# Estimates from a network trained on simulations for materials that may not exist (not simulated directly)

Q: What does ML-r²SCAN+D3 give for glassy Ga30Ge50Si9S11 (remark: a learned potential made the glass)?
A: The predicted band gap Eg excluding band-tail states is 1.52 eV.

Task: estimate the ML-r²SCAN result for MgIn2GeN4 (P21/c).
Answer: ΔEf -0.36 eV/atom

Task: estimate the ML-r²SCAN result for the (21-30) surface of Mn-Pd-Bi compound Mn2PdBi2 (P3m1).
Answer: surface energy σ 0.65 J/m^2

Q: What does ML-HSE give for Ho9Co2P5Se9N4 (C2/c) (remark: 4f levels left out)?
A: The predicted energy band gap is 1.35 eV.

Q: What does ML-r²SCAN give for BaCa2Rh9 (R-3m)?
A: The plasma frequency is 3.47 eV.

Task: estimate the ML-r²SCAN with HSE06 band edges result for Ge on the Bi site in Bi6Ti3TeO18 (P1) (optimal growth conditions for forming the defect) (remark: further charges may be stable).
Answer: ΔHf (EF = E_VBM + Eg/2) 2.00 eV

Task: estimate the ML-r²SCAN+rVV10 with HSE06 band edges result for Zr on the Te site in AgAlTeSe (I212121) (optimal growth conditions for forming the defect) (remark: further charges may be stable).
Answer: ΔHf (EF = E_VBM + Eg/2) 3.74 eV

Task: estimate the ML-HSE result for glassy (Ta2O5)0.351(TeO2)0.649 (remark: a learned potential made the glass).
Answer: predicted electronic band gap taking tail states into account 3.86 eV

Q: What does ML-HSE06 with spin–orbit coupling give for In0.3125Ga0.6875As0.75Sb0.25/InAs0.125P0.875 on InP(001) (remark: this method failed a lab check)?
A: The conduction band offset (InAs0.125P0.875 relative to In0.3125Ga0.6875As0.75Sb0.25) is 0.11 eV.

Task: estimate the ML-r²SCAN+U result for the (100) surface of CoSbO4 (I41md).
Answer: surface energy σ 1.18 J/m^2

Task: estimate the ML-r²SCAN result for AlGaN2(0001) covered by α-FeSi2.
Answer: γ_int 1.06 J/m^2

Task: estimate the ML-r²SCAN result for TiRuIr6 (P4/mmm).
Answer: ΔEf -0.39 eV/atom

Q: What does ML-r²SCAN give for amorphous SiO2/HfO2 with an oxide layer of 50% Nb and 50% Sm, at 3.6×10¹⁴ cations/cm² (remark: a learned potential made the glass; this method failed a lab check; the HfO2 is largely crystalline)?
A: The change in threshold voltage is -0.253 V.

Task: estimate the ML-r²SCAN result for the La-Pd-Ag compound La2Pd2Ag3 (C2/m).
Answer: elastic shear modulus 23.7 GPa

Q: What does ML-r²SCAN+rVV10 give for K4AuBr3 (Cmmm)?
A: The hole effective mass mp* is 3.8 mₑ.

Q: What does ML-r²SCAN give for a-SiO2/(Ba,Ti)Ox/a-HfO2 (Ba:Ti = 50:50 in the interlayer) (remark: a learned potential made the glass; this method failed a lab check; the HfO2 is largely crystalline)?
A: The change in threshold voltage is -0.776 V.

Task: estimate the ML model of a dielectric-dependent hybrid with spin–orbit coupling result for a barium titanate/BaTi0.75Zr0.25O3 heterostructure on SrTiO3(001) (remark: this method failed a lab check).
Answer: valence band offset (BaTiO3 relative to BaZr0.25Ti0.75O3) 0.40 eV

Q: What does ML-r²SCAN+rVV10 give for Ba2RaPa3I18 (C2/m)?
A: The average electron effective mass is 12.4 mₑ.

Task: estimate the ML-r²SCAN result for the (0 0 1) surface of actinium aluminum oxide AcAlO3 (Pnma) (from the bulk band edges).
Answer: ionization energy 6.38 eV

Task: estimate the ML-r²SCAN result for amorphous SiO2/HfO2 with an oxide layer of 75% Tb and 25% Nb (remark: a learned potential made the glass; this method failed a lab check; the HfO2 is largely crystalline).
Answer: change in threshold voltage -0.285 V

Q: What does ML-r²SCAN+rVV10 give for bilayer AlBr3 (group 12) (remark: this method failed a lab check)?
A: The work of separation W_sep is 0.166 J/m^2.

Task: estimate the ML-r²SCAN result for GdSi2 on 6H-SiC(0001).
Answer: γ_int 1.52 J/m^2

Task: estimate the ML-HSE06 with spin–orbit coupling result for a GaP0.875As0.125/AlP0.1875As0.8125 heterostructure on GaAs(001) (remark: this method failed a lab check).
Answer: conduction band offset (AlAs0.8125P0.1875 relative to GaAs0.125P0.875) -0.07 eV

Task: estimate the ML-r²SCAN result for La3Ir2 (R-3).
Answer: elastic shear modulus 15.7 GPa